# Surrogate-model predictions for real and hypothetical materials (not simulated directly)

[ML-r2SCAN] Bi3 O8 Sb1 Sr1 in P4/nmm, tetragonal: phonon contribution to the Helmholtz free energy (T = 1000 K) = -296 meV per atom